Q: What does ML-r²SCAN give for AlCu2Ba6 (Immm)?
A: The plasma frequency is 1.52 eV.

Task: estimate the ML-r²SCAN result for CdAs4 (P2_1/c).
Answer: plasma frequency 0.76 eV

Q: What does ML-r²SCAN give for Cu2Mg4La (Cmmm)?
A: The plasma frequency is 5.47 eV.

Task: estimate the ML-r²SCAN result for HfInSe (P4/nmm).
Answer: plasma frequency 4.55 eV

Q: What does ML-r²SCAN give for SnInPt2Ba (P3)?
A: The plasma frequency is 3.83 eV.

Q: What does ML-r2SCAN+rVV10 give for Ca8BiP5 (C2/m)?
A: The plasma frequency is 1.45 eV.

Task: estimate the ML-r²SCAN result for Ag6MgCa5 (Immm).
Answer: plasma frequency 5.12 eV

Q: What does ML-r²SCAN give for Co6HfSi4 (P-6m2)?
A: The plasma frequency is 1.99 eV.

Task: estimate the ML-r²SCAN result for Pt12FeTi3 (P4/mmm).
Answer: plasma frequency 2.54 eV

Task: estimate the ML-r²SCAN result for BaAgMgB (R3m).
Answer: plasma frequency 3.56 eV

Q: What does ML-r²SCAN give for NiCoCr2Mn28 (C2)?
A: The plasma frequency is 1.84 eV.

Q: What does ML-r²SCAN give for AuCoFeZr2Hf (P4mm)?
A: The plasma frequency is 3.53 eV.

Task: estimate the ML-r²SCAN result for In2Ge3As4Pt9 (P21).
Answer: plasma frequency 2.79 eV

Task: estimate the ML-r²SCAN result for ZrTiInN (P4/mmm).
Answer: plasma frequency 2.85 eV

Q: What does ML-r²SCAN give for ScCo5GeIr2 (Pnma)?
A: The plasma frequency is 2.77 eV.

Q: What does ML-r²SCAN give for Ru2Sn3Fe2Sc2 (I4_1md)?
A: The plasma frequency is 1.92 eV.